ML-r²SCAN+rVV10 and HSE06 gives Rb2Ba3FeTe2Se3 in Ima2, orthorhombic a static dielectric constant of 9.9.
ML-r²SCAN+rVV10 gives Sc2Ce2O7 in Fd-3m, cubic a static dielectric constant of 37.5.
ML-PBEsol+U predicts that Mg2GaN2Cl in R-3m, rhombohedral has a static dielectric constant of 11.8.
ML-r²SCAN predicts that Ca6Ti3Mn3AlBi3O24 in P2, monoclinic has a static dielectric constant of 42.0.
ML-r²SCAN predicts that Sr2LaNbO6 in P1, triclinic has a static dielectric constant of 25.4.
ML-r²SCAN gives CaSi2O2N2 in R3c, rhombohedral a static dielectric constant of 10.5.
ML-r²SCAN+U and HSE06 predicts that CaWF5 in P2_1/c, monoclinic has a static dielectric constant of 5.53.
ML-r²SCAN predicts that YSF in P4/nmm, tetragonal has a static dielectric constant of 15.3.
ML-r²SCANh predicts that Cd2BeO3 in C2/c has a static dielectric constant of 12.1.
ML-r²SCAN+U and HSE06 predicts that Li2FeBr4 in Cmmm, orthorhombic has a static dielectric constant of 10.0.
ML-r²SCAN predicts that CdBeO2 in Pna2_1, orthorhombic has a static dielectric constant of 10.3.
ML-r²SCAN gives Li2Mn3TeW2O13 in P-1 a static dielectric constant of 17.2.